Machine-learning estimates, not calculations

Task: estimate the surrogate HSE06 result for a Se_O substitution paired with a Ni interstitial in hexagonal La2O3 (P-3m1).
Answer: binding energy for all-neutral constituents 0.53 eV

Task: estimate the ML-predicted HSE06 result for the Al_Si-H_i pair in α-quartz SiO2 (P3221).
Answer: reaction energy gain for Al_Si(-1) + H_i(+1) → Al_Si–H_i(0) 1.68 eV

Q: What does ML-estimated HSE06 give for B on C's site next to interstitial Mn in diamond?
A: The association energy for B_C(-1) + Mn_i(+1) → B_C–Mn_i(0) is 1.59 eV.

Q: What does ML-HSE06 give for Ta at a site normally held by In directly beside substitutional K on the In site in bixbyite In2O3?
A: The binding energy when E_F lies at mid-gap is 1.72 eV.

Task: estimate the ML-estimated HSE06 result for C on O's site next to Mo on Ga's site in β-Ga2O3.
Answer: binding energy (positive if they attract) (Fermi level at the conduction band's bottom) 0.88 eV

Task: estimate the surrogate HSE06 result for a complex of Al substituting for Si and the Ba_Si substitutional defect at nearest-neighbour separation in β-Si3N4.
Answer: fixed-charge binding energy (q = 0) 0.91 eV

Q: What does surrogate HSE06 give for a complex of Cu replacing Ga and a vanadium interstitial in zinc-blende gallium arsenide?
A: The E_b (energy cost of separating the pair) for (Cu_{Ga}–vanadium_{i})^+ from Cu_{Ga}^- + vanadium_{i}^2+ is 1.26 eV.

Task: estimate the ML-predicted HSE06 result for the Fe-on-Al substitution and Sb at a site normally held by Al side by side in theta-Al2O3 (C2/m).
Answer: binding energy (positive if they attract) (Fe_Al(-1) + Sb_Al(-1) → Fe_Al–Sb_Al(-2)) 0.17 eV

Q: What does ML-estimated HSE06 give for a complex of Si on the Zn site and a Se_i interstitial in zinc-blende ZnSe?
A: The binding energy for Si_Zn(0) + Se_i(0) → Si_Zn–Se_i(0) is 1.13 eV.

Task: estimate the estimated HSE06 result for the Co_i defect with the H interstitial as its nearest neighbour in InGaZnO4 (P2/m) (an ordered alloy).
Answer: binding energy when E_F lies at the conduction band's bottom -0.13 eV

Q: What does ML-predicted HSE06 give for the W-on-Cd substitution paired with Br on the Te sublattice at nearest-neighbour distance in zinc-blende CdTe?
A: The binding energy (positive if they attract) (Br_Te(+1) + W_Cd(0) → Br_Te–W_Cd(+1)) is 0.35 eV.

Q: What does estimated HSE06 give for Lu on the Hf sublattice as a nearest neighbour of N occupying one O site in HfO2 (Pca21)?
A: The binding energy in the neutral charge state is 1.47 eV.

Q: What does surrogate HSE06 give for Al on Sn's site next to interstitial Cr in rutile SnO2?
A: The binding energy at E_F = mid-gap is 2.06 eV.

Task: estimate the ML-predicted HSE06 result for a complex of Bi on the Si site and Ge replacing a Si atom in zinc-blende SiC.
Answer: complex binding energy with E_F at the conduction band's bottom -0.09 eV

Task: estimate the ML-HSE06 result for a Cr_i interstitial beside germanium in place of one aluminum atom in wurtzite AlN (P63mc).
Answer: association energy for Ge_Al(0) + Cr_i(0) → Ge_Al–Cr_i(0) 1.37 eV

Q: What does ML-estimated HSE06 give for a complex of the Ga_Si substitutional defect and Zn on the Ge sublattice at nearest-neighbour separation in zinc-blende SiGe (F-43m) (an ordered alloy)?
A: The binding energy (positive if they attract) (Ga_Si(-1) + Zn_Ge(-2) → Ga_Si–Zn_Ge(-3)) is -1 eV.

Q: What does ML-estimated HSE06 give for Be on In's site next to Ga on P's site in zinc-blende InP?
A: The energy released by the reaction Be_In(-1) + Ga_P(-1) → Be_In–Ga_P(-2) is -0.04 eV.

Q: What does ML-HSE06 give for a nearest-neighbor pair of Mg replacing a Cu atom and Ba at a Cu site in cuprite Cu2O?
A: The binding energy evaluated at the conduction band's bottom is -0.81 eV.

Q: What does ML-estimated HSE06 give for a Co_i interstitial next to a Na_i interstitial in silicon?
A: The binding energy (attraction positive) for Co_i(0) + Na_i(+1) + e⁻ → Co_i–Na_i(0) is 0.23 eV.

Task: estimate the ML-predicted HSE06 result for Na occupying one Ge site adjacent to one Ti atom in place of a host Ge atom in tetragonal GeO2.
Answer: binding energy (positive if they attract) (Na_Ge(-2) + Ti_Ge(0) → Na_Ge–Ti_Ge(-2)) 0.3 eV

Q: What does ML-predicted HSE06 give for a single Sn atom replacing Ge and an interstitial Be atom side by side in germanium?
A: The binding energy with the Fermi level at the valence band's top is 0.04 eV.

Task: estimate the estimated HSE06 result for S substituting for O as a nearest neighbour of K at an interstitial site in anatase TiO2.
Answer: fixed-charge binding energy for S_O(+7) + K_i(+1) → S_O–K_i(+8) -0.63 eV

Q: What does ML-predicted HSE06 give for an extra, interstitial Li atom beside a Mg_Zn substitution in zinc-blende ZnS (F-43m)?
A: The energy released by the reaction Mg_Zn(0) + Li_i(+1) → Mg_Zn–Li_i(+1) is 0.09 eV.

Task: estimate the surrogate HSE06 result for Si occupying one La site in the first coordination shell of C at a site normally held by O in rhombohedral perovskite LaAlO3.
Answer: binding energy associated with C_O(-2) + Si_La(-1) → C_O–Si_La(-3) 1.06 eV

Task: estimate the ML-HSE06 result for one Ge atom in place of a host Ga atom as a nearest neighbour of the Cu interstitial in wurtzite GaN.
Answer: pair binding energy at total charge +2 -0.41 eV

Task: estimate the ML-HSE06 result for a single Fe atom replacing Ti adjacent to Ta on the Ti sublattice in antiferrodistortive SrTiO3.
Answer: energy lowering upon pairing, Fe_Ti(+1) + Ta_Ti(+1) + h⁺ → Fe_Ti–Ta_Ti(+3) 0 eV

Task: estimate the ML-predicted HSE06 result for a nearest-neighbor pair of an extra, interstitial Co atom and Be on the Zr site in monoclinic ZrO2.
Answer: binding energy associated with Be_Zr(-1) + Co_i(+2) → Be_Zr–Co_i(+1) 2.61 eV

Task: estimate the estimated HSE06 result for a complex of a Be atom occupying a Si site and an In atom occupying a Si site in hafnon (HfSiO4).
Answer: stabilization energy of the pair in Be_Si(-1) + In_Si(-1) → Be_Si–In_Si(-2) 0.06 eV

Task: estimate the ML-HSE06 result for a lithium interstitial beside rhenium on the boron site in bulk hexagonal BN.
Answer: pair binding energy for a Fermi level at mid-gap 0.59 eV

Task: estimate the ML-predicted HSE06 result for the B_Mg-Fe_i pair in MgO (Fm-3m).
Answer: binding energy (attraction positive) for B_Mg(0) + Fe_i(0) → B_Mg–Fe_i(0) 1.99 eV

Task: estimate the surrogate HSE06 result for the C-on-O substitution adjacent to Sn occupying one Si site in sinoite (Si2N2O).
Answer: binding energy (positive if they attract) (C_O(-2) + Sn_Si(-2) → C_O–Sn_Si(-4)) -1.67 eV

Q: What does surrogate HSE06 give for a magnesium atom occupying a beryllium site paired with an extra, interstitial copper atom in wurtzite BeO?
A: The binding energy (attraction positive) for Mg_Be(-2) + Cu_i(-1) → Mg_Be–Cu_i(-3) is 0.55 eV.